Surrogate-model predictions

{"formula": "Pb(001) deposited on W5Si3-structured Mo5Si3(101)", "xc": "surrogate r2SCAN+rVV10", "remark": "this method has passed no lab check, and failed one on pairs that react", "work of separation [J/m²]": 1.9}
{"formula": "Ta(110) [Im-3m]/Sr3V2O8(0001) [R-3m] interface", "xc": "surrogate r2SCAN+rVV10", "remark": "this method failed a lab check: work of separation", "work of separation [J/m²]": 1.2}
{"formula": "Ir(001) deposited on zircon-structured ZrSiO4(101)", "xc": "surrogate r2SCAN+rVV10", "remark": "this method failed a lab check: a work of adhesion's change between two substrates", "work of separation [J/m²]": 1.6}
{"formula": "ZrPtGe(100) [Pnma]/NdCd(100) [Pm-3m] interface", "xc": "surrogate r2SCAN+rVV10", "work of separation [J/m²]": 3.6}
{"formula": "CuSe2(101) [Pnnm]/Si(100) [Fd-3m] interface", "xc": "surrogate r2SCAN+rVV10", "remark": "this method failed a lab check: work of separation", "work of separation [J/m²]": 1.6}
{"formula": "Zr3AlN(021) [Cmcm]/Cd(10-11) [P6_3/mmc] interface", "xc": "surrogate r2SCAN+rVV10", "work of separation [J/m²]": 2.6}
{"formula": "TiAl3(101) [I4/mmm]/VTc(110) [Pm-3m] interface", "xc": "surrogate r2SCAN+rVV10", "work of separation [J/m²]": 4.1}
{"formula": "Pt3Si(11-1) [C2/m]/TaSi2(10-10) [P6_422] interface", "xc": "surrogate r2SCAN+rVV10", "work of separation [J/m²]": 3.9}
{"formula": "Pb(001) deposited on rhenium diboride-structured ReB2(10−10)", "xc": "surrogate r2SCAN+rVV10", "remark": "this method has passed no lab check, and failed one on pairs that react", "work of separation [J/m²]": 2.1}
{"formula": "MoP2(010) [Cmc2_1]/CaMgC2O6(10-14) [R-3] interface", "xc": "surrogate r2SCAN+rVV10", "remark": "this method failed a lab check: work of separation", "work of separation [J/m²]": 0.3}
{"formula": "Hf2Te(001) [C2/m]/SrNb6O16(010) [Amm2] interface", "xc": "surrogate r2SCAN+rVV10", "remark": "this method failed a lab check: work of separation", "work of separation [J/m²]": 1.9}
{"formula": "Ni3Ge(111) [Pm-3m]/Co(100) [Fm-3m] interface", "xc": "surrogate r2SCAN+rVV10", "work of separation [J/m²]": 4}
{"formula": "Ni3Sn4(100) [C2/m]/GeAsSe(001) [Pnna] interface", "xc": "surrogate r2SCAN+rVV10", "remark": "this method failed a lab check: work of separation", "work of separation [J/m²]": 1.1}
{"formula": "K(110) deposited on MnP-structured NiSi(210)", "xc": "surrogate r2SCAN+rVV10", "remark": "this method has passed no lab check, and failed one on pairs that react", "work of separation [J/m²]": 1.5}
{"formula": "Au2O3(010) [Fdd2]/MgMoN2(0001) [P6_3/mmc] interface", "xc": "surrogate r2SCAN+rVV10", "work of separation [J/m²]": 4.1}
{"formula": "NiMnSb(110) [F-43m]/Cu(110) [Fm-3m] interface", "xc": "surrogate r2SCAN+rVV10", "work of separation [J/m²]": 2.5}
{"formula": "Pm-3m CoAl(111) on C2/c Bi2Ti4O11(201)", "xc": "surrogate r2SCAN+rVV10", "remark": "this method failed a lab check: work of separation", "work of separation [J/m²]": 1.9}
{"formula": "Zr3Al3C5(0001) [P6_3/mmc]/Nb3Se4(11-20) [P6_3/m] interface", "xc": "surrogate r2SCAN+rVV10", "work of separation [J/m²]": 1.3}
{"formula": "Fm-3m GeTe(100) on Cmcm Sr2Ta2O7(010)", "xc": "surrogate r2SCAN+rVV10", "work of separation [J/m²]": 0.4}
{"formula": "MgF2(100) [P4_2/mnm]/Si3Ge(112) [P-4m2] [diamond structure (110)] interface", "xc": "surrogate r2SCAN+rVV10", "work of separation [J/m²]": 0.6}
{"formula": "Cr(110) deposited on Y-terminated aluminium diboride-structured YB2(0001)", "xc": "surrogate r2SCAN+rVV10", "remark": "this method has passed no lab check, and failed one on pairs that react", "work of separation [J/m²]": 3.1}
{"formula": "Ta2C(0001) [P-3m1]/Cu(100) [Fm-3m] interface", "xc": "surrogate r2SCAN+rVV10", "work of separation [J/m²]": 4.4}
{"formula": "Ta2Ni(110) [I4/mcm]/ThRh3(100) [Pm-3m] interface", "xc": "surrogate r2SCAN+rVV10", "work of separation [J/m²]": 6}
{"formula": "Zr(0001) on La2SiO5(100) (X1 oxyorthosilicate structure)", "xc": "surrogate r2SCAN+rVV10", "remark": "this method failed a lab check: a work of adhesion's change between two substrates", "work of separation [J/m²]": 1.6}